Machine-learning estimates, not calculations

[ML-estimated r2SCAN+rVV10] HfN (100) on top of RhSi (110): work of separation = 2.3 J m⁻²